ML-r2SCAN with HSE06 band edges gives F_O in ordered Hf0.75Zr0.25O2 [P1] (remark: further charges may be stable) a trap level Et − Ev (-/0) of 5.41 eV.
ML-DD-RSH-CAM predicts that H_i in SnPt2S6 [C2/m] (remark: further charges may be stable) has a trap level Et − Ev (-/0) of 1.76 eV.
ML-HSE predicts that As on B's site in K2MnBAsO6 [P21] (remark: further charges may be stable) has a trap level Et − Ev (-/0) of 3.47 eV.
ML-HSE predicts that V_B in BP (boron monophosphide) [F-43m] (remark: further charges may be stable) has a trap level Et − Ev (-/0) of 1.00 eV.
ML-r2SCAN with HSE06 band edges predicts that Au_Y in YAu3O6 [P-1] (remark: further charges may be stable) has a trap level Et − Ev (-/0) of 1.57 eV.
ML-r2SCAN+rVV10 with HSE06 band edges gives Bi_Ni in NiBi2Ca4 [I4/mmm] (remark: further charges may be stable) a trap level Et − Ev (-/0) of 0.55 eV.
ML-r2SCAN with HSE06 band edges predicts that Ag vacancy in Ag2BeSiTe4 [I-4] (remark: further charges may be stable) has a trap level Et − Ev (-/0) of 0.04 eV.
ML-r2SCAN with HSE06 band edges predicts that F_O in langasite-type NbAl3Ca3Si2O14 (remark: further charges may be stable) has a trap level Et − Ev (-/0) of 5.00 eV.
ML-HSE predicts that N_O in NaMgPO4 (sodium magnesium orthophosphate) [P21/c] (remark: further charges may be stable) has a trap level Et − Ev (-/0) of 3.00 eV.
ML-HSE predicts that Sn_As in beta-LiAsSe2 (remark: further charges may be stable) has a trap level Et − Ev (-/0) of 0.71 eV.
ML-HSE gives N_Se in Ra2SiSe4 [P21/m] (remark: further charges may be stable) a trap level Et − Ev (-/0) of 0.87 eV.
ML-HSE gives P on O's site in GeSi3O8 [P3221] (remark: further charges may be stable) a trap level Et − Ev (-/0) of 4.52 eV.
ML-r2SCAN with HSE06 band edges gives P on Ga's site in KGa4PO5 [P-1] (remark: further charges may be stable) a trap level Et − Ev (-/0) of 2.98 eV.
ML-r2SCAN+rVV10 with HSE06 band edges predicts that V_Li in YGaLi2Te4 [I-4] (remark: further charges may be stable) has a trap level Et − Ev (-/0) of 0.37 eV.
ML-r2SCAN with HSE06 band edges gives Dy on Ge's site in Ge(SO3)2 [P21/c] (remark: further charges may be stable; 4f levels left out) a trap level Et − Ev (-/0) of 2.31 eV.
ML-r2SCAN+rVV10 with HSE06 band edges predicts that As_Na in Na3AsS4 (sodium tetrathioarsenate) [I-43m] (remark: further charges may be stable) has a trap level Et − Ev (-/0) of 2.24 eV.
ML-r2SCAN with HSE06 band edges gives Pd vacancy in Be4Pd2Se5S [P-4m2] (remark: further charges may be stable) a trap level Et − Ev (-/0) of 0.57 eV.
ML-r2SCAN with HSE06 band edges predicts that Fe_Mg in ordered Mg0.75Zn0.25O [P-43m] (remark: further charges may be stable) has a trap level Et − Ev (-/0) of 4.98 eV.
ML-r2SCAN with HSE06 band edges gives V_Mo in Mo2InKO8 [Pnma] (remark: further charges may be stable) a trap level Et − Ev (-/0) of 3.24 eV.
ML-r2SCAN+rVV10 with HSE06 band edges gives Sn_Sb in K3Sb (tripotassium antimonide) [Fm-3m] (remark: further charges may be stable) a trap level Et − Ev (-/0) of 1.18 eV.
ML-DD-RSH-CAM predicts that V_Sb in BeGeAsSb [Cc] (remark: further charges may be stable) has a trap level Et − Ev (-/0) of 0.31 eV.
ML-r2SCAN+rVV10 with HSE06 band edges predicts that W on Dy's site in RbDyS2 [R-3m] (remark: further charges may be stable; 4f levels left out) has a trap level Et − Ev (-/0) of 2.97 eV.
ML-r2SCAN with HSE06 band edges gives Ni_Ga in Ga5As3S3 [Pmm2] (remark: further charges may be stable) a trap level Et − Ev (-/0) of 0.47 eV.
ML-HSE predicts that V_Ag in Ag5Ge5As5Se2S3 [P3m1] (remark: further charges may be stable) has a trap level Et − Ev (-/0) of 0.05 eV.
ML-r2SCAN with HSE06 band edges predicts that Ni_Mg in SrMgF4 (strontium magnesium tetrafluoride) [Cmc21] (remark: further charges may be stable) has a trap level Et − Ev (-/0) of 7.39 eV.
ML-HSE gives Os_Y in BiYO3 [Pnma] (remark: further charges may be stable) a trap level Et − Ev (-/0) of 2.43 eV.
ML-HSE predicts that Na vacancy in NaAlS2 [C2/c] (remark: further charges may be stable) has a trap level Et − Ev (-/0) of 0.55 eV.
ML-r2SCAN+rVV10 with HSE06 band edges predicts that Sb_i in FrSbH2F8 [P-1] (remark: further charges may be stable) has a trap level Et − Ev (-/0) of 5.48 eV.
ML-r2SCAN+rVV10 with HSE06 band edges predicts that V_Zn in ZnTe (zinc telluride) [P63mc] (remark: further charges may be stable) has a trap level Et − Ev (-/0) of 0.19 eV.
ML-r2SCAN with HSE06 band edges predicts that Zn_Mg in ZnMg2O3 [Pnma] (remark: further charges may be stable) has a trap level Et − Ev (-/0) of 4.94 eV.
ML-r2SCAN with HSE06 band edges predicts that N_O in ZrZnBi2O6 [R3] (remark: further charges may be stable) has a trap level Et − Ev (-/0) of 1.37 eV.
ML-HSE predicts that Al on Sn's site in In4SnSe4 [Pa-3] (remark: further charges may be stable) has a trap level Et − Ev (-/0) of 0.26 eV.